Surrogate-model predictions

At the ML-predicted r²SCAN+rVV10 level, the Sr (111)/Nb<sub>2</sub>C (01−11) interface (remark: this method has passed no lab check, and failed one on pairs that react) shows a work of separation of 1.75 J/m².

According to ML-predicted r²SCAN+rVV10, the Ga<sub>2</sub>AsP (100) (P-4m2) [zincblende (110)]/SnTe (110) (Fm-3m) interface has a work of separation of 0.47 J/m².